Output of a DFT surrogate for real and hypothetical materials (not simulated directly):

Within ML-r2SCAN, a film of CuSe₂ on diamond (100) is found to have an energy per unit interface area of 3.93 J/m².
Within ML-r2SCAN+rVV10, CsBaLaTe₃ (#63) is found to have a me* of 0.62 m_e.